Values estimated by a neural network (not calculations).

| formula | symmetry | system | method | remark | result |
|---|---|---|---|---|---|
| orthorhombic K2SrSnTe4 | P2_12_12, orthorhombic | - | ML-r2SCAN+rVV10 | - | hole mass 0.89 m_e |
| SiO2 covered by Be3Ga | - | - | ML-r2SCAN meta-GGA | a learned potential made the glass | unrelaxed work of separation 1.18 J/m² |
| β-Al1.25In0.5Ga0.25O3/β-Al0.25In0.25Ga1.5O3 heterojunction, (−201) orientation, at the in-plane lattice constant of β-Al0.25Ga1.75O3 | - | - | an ML model of a dielectric-dependent hybrid+SOC | this method failed a lab check | hole barrier from the first layer into the second -0.02 eV |
| KRb2Sn3Sb3O15 | Pmn21 | - | ML-r2SCAN meta-GGA | - | hole mass 5.1 m_e |
| trigonal BaCaPaAs3 | P-3, trigonal | - | ML-HSE06 hybrid DFT | - | predicted band gap 1.36 eV |
| cubic AuAs3 (100) | Im-3, cubic | - | ML-r2SCAN meta-GGA | - | adsorption energy of O by r2SCAN 0.75 eV |
| triclinic Si3HgWO9 | P-1, triclinic | at 300 kelvin | ML-r2SCAN+rVV10 | - | isotopically pure lattice thermal conductivity 2.25 W/(m K) |
| amorphous Al35Ge17Se48 | - | - | ML-r2SCAN+rVV10 | a learned potential made the glass | formation energy -0.68 eV/atom |
| monoclinic B2SbPd2Rh | P2/m, monoclinic | - | ML-r2SCAN meta-GGA | - | formation energy -0.19 eV per atom |
| rhombohedral MgZnO2 | R-3m, rhombohedral | N_O | ML-HSE06 hybrid DFT | further charges may be stable | transition level above valence band (0/-1) 1.68 eV |
| tetragonal Sr2Be5Ge2Pd3 | I4/mmm, tetragonal | - | ML-r2SCAN meta-GGA | - | phonon-limited resistivity at 300 K 23.8 μΩ cm |
| tetragonal Sm2Ru3Si5 | P4/mnc, tetragonal | - | ML-r2SCAN meta-GGA | 4f levels left out | predicted band gap 0.00 eV |
| monoclinic Li2Ba2HfSe5 | C2/m, monoclinic | - | ML-r2SCAN meta-GGA | - | electronic permittivity by r2SCAN 6.31 |
| orthorhombic MgScNb2 (111) | Pmmm, orthorhombic | - | ML-r2SCAN meta-GGA | - | work function 3.67 eV |
| orthorhombic LaFe2Al10 (001) | Cmcm, orthorhombic | - | ML-r2SCAN meta-GGA | - | adsorption energy of F by r2SCAN -2.10 eV |
| hexagonal NaScS2 | P6_3/mmc, hexagonal | - | ML-HSE06 hybrid DFT | - | predicted band gap 2.78 eV |
| AlxGa1−xN (x = 0.5625)/InxAl1−xN (x = 0.0625) heterojunction, (0001) orientation, at the in-plane lattice constant of GaN | - | - | ML-HSE06+SOC | this method failed a lab check | hole barrier from the first layer into the second 0.18 eV |
| Zn4O(AsO4)2 | P21/c | Mo on As's site | ML-r2SCAN with HSE06 band edges | further charges may be stable | transition level above valence band (+1/0) 3.18 eV |
| glassy SiLaAlON (24.7 at.% Si, 10 at.% La, 5.2 at.% Al, 36.1 at.% O and 24.1 at.% N) | - | - | ML-HSE06 hybrid DFT | a learned potential made the glass | predicted gap with tail states 4.25 eV |
| cubic V7Ni24Sn | Pm-3m, cubic | - | ML-r2SCAN meta-GGA | - | bulk modulus 222 GPa |
| glassy niobium silicon germanium oxide (Si/(Nb+Si+Ge) = 0.28, Ge/(Nb+Si+Ge) = 0.2) | - | - | ML-r2SCAN with HSE06's shift | a learned potential made the glass; this method failed a lab check | predicted Tauc gap 4.53 eV |
| orthorhombic Sb2SO4F2 | Pnma, orthorhombic | - | ML-r2SCAN meta-GGA | without LO-TO splitting | highest zone-center phonon 1164 cm⁻¹ |
| monoclinic LiAl11Ga3Pd12Au | Cm, monoclinic | - | ML-r2SCAN meta-GGA | - | predicted band gap 0.00 eV |
| orthorhombic SnPt3Zn2 | Cmmm, orthorhombic | - | ML-r2SCAN meta-GGA | - | predicted band gap 0.00 eV |